Machine-learning estimates, not calculations

Formula; Symmetry; System; Method; Remark; Result
wurtzite AlN; P63mc; Ni on Al's site next to interstitial Fe; estimated HSE06; shallow levels aren't counted; energy of the -1/-2 transition above the valence band top 5.05 eV
C-type Sc2O3; -; Ga_O-Li_i pair; ML-HSE06; shallow levels aren't counted; location of ε(+6/+4) above the valence band edge 1.7 eV
α-BeO; -; Sc_Be substitutional defect in the first coordination shell of one B atom in place of a host Be atom; estimated HSE06; shallow levels aren't counted; ε(-2/-3) above the valence band maximum 8.35 eV
2H-WSe2; P63/mmc; niobium in place of one tungsten atom beside boron replacing a tungsten atom; ML-predicted HSE06; shallow levels aren't counted; thermodynamic charge transition level (-1/-2) from the valence band 0.68 eV
rutile GeO2; P42/mnm; nearest-neighbour configuration of interstitial H and the Cu-on-Ge substitution; ML-HSE06; shallow levels aren't counted; ε(-1/-2) referenced to the valence band edge 1.91 eV
4H-SiC; P63mc; nearest-neighbor pair of a Cr atom at an interstitial site and an O_C substitution; estimated HSE06; shallow levels aren't counted; ε(+2/+1) − E_V 1.37 eV
monoclinic HfO2; -; N at an interstitial site as a nearest neighbour of Sn at a site normally held by Hf; surrogate HSE06; shallow levels aren't counted; transition level above valence band (+2/+1) 2.04 eV
HfZrO4; Pc; Ga on the Hf site paired with La in place of one Zr atom, an ordered alloy; ML-estimated HSE06; shallow levels aren't counted; transition level above valence band (+2/+1) 0.42 eV
α-quartz SiO2; -; complex of a Na interstitial and an O interstitial; ML-predicted HSE06; shallow levels aren't counted; 0/-1 charge-state transition energy above the VBM 3.26 eV
wurtzite GaN; P63mc; Cd in place of one Ga atom paired with W replacing a Ga atom; surrogate HSE06; shallow levels aren't counted; ε(+1/0) referenced to the valence band edge 2.36 eV
hexagonal La2O3; -; 1NN complex of one P atom in place of a host La atom with P at a site normally held by La; estimated HSE06; shallow levels aren't counted; -2/-4 charge-state transition energy above the VBM 4.6 eV
crystalline InGaZnO4, with Ga and Zn ordered in rows; -; Ge substituting for Ga next to a vacancy on the Ga site; ML-HSE06; shallow levels aren't counted; transition level above valence band (+1/-1) 1.29 eV
zinc-blende InP; -; single Te atom replacing P directly beside one As atom in place of a host In atom; estimated HSE06; shallow levels aren't counted; thermodynamic +3/+2 level above the valence band 0.04 eV
zinc-blende GaSb; -; Ga at a site normally held by Sb and Ag on the Ga sublattice side by side; ML-HSE06; shallow levels aren't counted; position of the -1/-2 level above the VBM 0.34 eV
bixbyite Y2O3; -; W-on-Y substitution immediately neighbouring a single Y vacancy; surrogate HSE06; shallow levels aren't counted; location of ε(0/-1) above the valence band edge 3.25 eV
CaF2; Fm-3m; substitutional sodium on the calcium sublattice next to silicon on the calcium site; ML-predicted HSE06; shallow levels aren't counted; location of ε(-2/-3) above the valence band edge 8.84 eV